Estimated by a model fitted to DFT

crystal; symmetry; system; functional; result
rutile SnO2; -; iron-on-tin substitution paired with a magnesium-on-tin substitution; ML-estimated HSE06 hybrid DFT; binding energy Eb for EF at the VBM (energy cost of separating the pair) 0.37 eV
4H-SiC; P63mc; Cl on Si's site next to Cl on Si's site; ML-HSE06 hybrid DFT; binding energy Eb for Cl_Si[-] + Cl_Si[-] → (Cl_Si-Cl_Si)[2-] (energy cost of separating the pair) 1.4 eV
alpha-Al2O3; R-3c, #167; fluorine-on-oxygen substitution paired with a tantalum-on-aluminum substitution; surrogate HSE06 hybrid DFT; binding energy Eb for EF at the VBM (energy cost of separating the pair) -0.98 eV
alpha-quartz SiO2; P3221; Sb on Si's site next to a vacancy of Si; surrogate HSE06 hybrid DFT; binding energy Eb for neutral pair from neutral constituents (energy cost of separating the pair) 3.87 eV
C-type Y2O3; -; copper-on-yttrium substitution paired with a zirconium-on-yttrium substitution; ML-HSE06 hybrid DFT; binding energy Eb for neutral pair from neutral constituents (energy cost of separating the pair) 4.24 eV
monoclinic Ga2O3; -; sodium-on-gallium substitution paired with copper at an interstitial site; surrogate HSE06 hybrid DFT; binding energy Eb for Na_Ga[2-] + Cu_i[+] → (Na_Ga-Cu_i)[-] (energy cost of separating the pair) 1.31 eV
diamond cubic Si; Fd-3m; Ag on Si's site next to interstitial N; surrogate HSE06 hybrid DFT; binding energy Eb for EF at the CBM (energy cost of separating the pair) 1.16 eV
GaAs; -; calcium-on-gallium substitution paired with a niobium-on-gallium substitution; ML-estimated HSE06 hybrid DFT; binding energy Eb for EF at midgap (energy cost of separating the pair) 0.4 eV